Y5MnO12 [C2/m, No. 12]
functional: ML-r²SCAN+U+rVV10
∂Eg/∂p: -2 meV/GPa

CdCu6Ge3Te3Se7 [Cm, No. 8]
functional: ML-r²SCAN+rVV10
∂Eg/∂p: 45 meV/GPa

Ba4GeIrO8 [Cmmm, No. 65]
functional: ML-r2SCAN meta-GGA
∂Eg/∂p: -11 meV/GPa

barium selenide (BaSe) [Fm-3m, No. 225]
functional: ML-r²SCAN+rVV10
∂Eg/∂p: -42 meV/GPa

Sr3Mo2O9 [P63/mcm]
functional: ML-r2SCAN meta-GGA
∂Eg/∂p: -7 meV/GPa

Mg2InPN4 [Pmn2_1, No. 31]
functional: ML-r2SCAN meta-GGA
∂Eg/∂p: 44 meV/GPa

Sr2O(TeO4) [C2/m, No. 12]
functional: ML-r2SCAN meta-GGA
∂Eg/∂p: 2 meV/GPa

MgBe2Sc2Ti2O10 [P21/c]
functional: ML-r2SCAN meta-GGA
∂Eg/∂p: 7 meV/GPa

W7ZrO12 [P1]
functional: ML-r²SCAN+U
∂Eg/∂p: -8 meV/GPa

Mg2VI6 [P-31m, No. 162]
functional: ML-r²SCAN+U+rVV10
∂Eg/∂p: -61 meV/GPa

AuAlPbSe4 [I-4]
functional: ML-r2SCAN meta-GGA
∂Eg/∂p: -33 meV/GPa

YAcSO6 [P312, No. 149]
functional: ML-r2SCAN meta-GGA
∂Eg/∂p: 28 meV/GPa

Ga3AsSe3 [Cm, No. 8]
functional: ML-r²SCAN+rVV10
∂Eg/∂p: 94 meV/GPa

SiSb2O6 [R3, No. 146]
functional: ML-r²SCAN+rVV10
∂Eg/∂p: 33 meV/GPa

lanthanum tungsten nitride (LaWN3) [P6_3/m, No. 176]
functional: ML-r2SCAN meta-GGA
∂Eg/∂p: -8 meV/GPa

Ag2BaGeTe4 [P222_1, No. 17]
functional: ML-r²SCAN+rVV10
∂Eg/∂p: -102 meV/GPa

PtAs2O6 [C2/m, No. 12]
functional: ML-r2SCAN meta-GGA
∂Eg/∂p: 13 meV/GPa

ScMnInS3 [Pnma, No. 62]
functional: ML-r2SCAN meta-GGA
∂Eg/∂p: -69 meV/GPa

YTaSeS3 [P-1, No. 2]
functional: ML-r²SCAN+rVV10
∂Eg/∂p: -128 meV/GPa

C12H10RhI2O6 [Cc]
functional: ML-r²SCAN+rVV10
∂Eg/∂p: -13 meV/GPa

Ca5Si2P6 [Pbam, No. 55]
functional: ML-r2SCAN meta-GGA
∂Eg/∂p: -7 meV/GPa

Sr2MgSb2 [Cmc2_1, No. 36]
functional: ML-r²SCAN+rVV10
∂Eg/∂p: -92 meV/GPa

beryllium hydride (BeH2) [Ibam, No. 72]
functional: ML-r2SCAN meta-GGA
∂Eg/∂p: -86 meV/GPa

YWN3 [Cmcm, No. 63]
functional: ML-r2SCAN meta-GGA
∂Eg/∂p: -8 meV/GPa

C6H6CdSe4O4 [P-1, No. 2]
functional: ML-r²SCAN+rVV10
∂Eg/∂p: -66 meV/GPa

Si6H11O5N [P1, No. 1]
functional: ML-r²SCAN+rVV10
∂Eg/∂p: -53 meV/GPa

SrCo2As2S3 [P2/m, No. 10]
functional: ML-r2SCAN meta-GGA
∂Eg/∂p: -10 meV/GPa

C7H11GaO5 [P-1, No. 2]
functional: ML-r²SCAN+rVV10
∂Eg/∂p: -41 meV/GPa

Mg2RaO3 [P-3m1, No. 164]
functional: ML-r2SCAN meta-GGA
∂Eg/∂p: 16 meV/GPa

Y2(SO3)3 [P-4m2, No. 115]
functional: ML-r2SCAN meta-GGA
∂Eg/∂p: 14 meV/GPa